Neural-network predictions for known or invented materials (not first-principles results).

Ba10(VO4)6S in P-3 / ML-r2SCAN / highest infrared-active longitudinal optical mode frequency 927 cm⁻¹